Rough figures, taken from calculations and perturbed at random.

The approximate DFT-HSE06 functional places the transition level ε(0/+1) measured from the VBM for Zn on Al's site next to Zn on Al's site in wurtzite AlN (P63mc) at about 0.21 eV.
Checked the approximate DFT-r2SCAN transition level ε(-3/-2) measured from the VBM for a Ge substitutional on Y (Ge_Y) in bixbyite Y2O3 (remark: some electrons of Ge_Y(-2) may be the host's own; some electrons of Ge_Y(-3) may be the host's own) and got about 3.81 eV.
The value we adopt for the approximate DFT-r2SCAN transition level ε(+1/+2) measured from the VBM of a complex of a Hf substitutional on Ga and the O self-interstitial (Hf_Ga–O_i) in β-Ga2O3 (C2/m, no. 12) is 0.4 eV.
The approximate DFT-HSE06 transition level ε(-4/-3) measured from the VBM for B on Ge's site next to N on Ge's site in diamond-cubic Ge (Fd-3m) is 0.25 eV.
